Machine-learning estimates, not calculations

ML-HSE06 gives a W_Zr substitution beside Mg at a Zr site in monoclinic ZrO2 (remark: shallow levels aren't counted) a position of the +2/0 level above the VBM of 0.98 eV.
surrogate HSE06 predicts that a complex of the Cu_i defect and the Ta_Al substitutional defect at nearest-neighbour separation in α-Al2O3 (remark: shallow levels aren't counted) has a position of the -1/-2 level above the VBM of 7.54 eV.
ML-predicted HSE06 predicts that Mg substituting for Si directly beside a single Cl atom replacing C in 3C-SiC (remark: shallow levels aren't counted) has a transition level above valence band (+1/0) of 1.99 eV.
ML-estimated HSE06 gives a complex of substitutional lithium on the hafnium sublattice and tin replacing a hafnium atom in monoclinic HfO2 (remark: shallow levels aren't counted) a transition level above valence band (-3/-5) of 5.04 eV.